{"compound": "BaThAlSi₃Au₄", "space_group": "R3m", "method": "ML-DFT-r2SCAN", "reflectance at a wavelength of 550 nm [%]": 48.0}
{"compound": "Ba-Sr compound BaSr₄", "space_group": "C2/m", "method": "ML-DFT-r2SCAN", "reflectance at a wavelength of 550 nm [%]": 67.3}
{"compound": "TlZn₈In₂Te (thallium zinc indium telluride)", "space_group": "Amm2", "method": "ML-DFT-r2SCAN", "reflectance at a wavelength of 550 nm [%]": 75.7}
{"compound": "La-Zr-Pt-Au compound LaZrPtAu", "space_group": "Amm2", "method": "ML-DFT-r2SCAN", "reflectance at a wavelength of 550 nm [%]": 47.4}
{"compound": "Cr₃CoPt₂Ge₃ (chromium cobalt platinum germanide)", "space_group": "Amm2", "method": "ML-DFT-r2SCAN", "reflectance at a wavelength of 550 nm [%]": 48.5}
{"compound": "Ca-Pd-Au compound Ca₅PdAu₄", "space_group": "P4/mmm", "method": "ML-DFT-r2SCAN", "reflectance at a wavelength of 550 nm [%]": 59.5}
{"compound": "VTeAs", "space_group": "R3m", "method": "ML-r²SCAN+rVV10", "reflectance at a wavelength of 550 nm [%]": 44.1}
{"compound": "Mn5Se8", "space_group": "P-3m1", "method": "ML-r²SCAN+rVV10", "reflectance at a wavelength of 550 nm [%]": 36.7}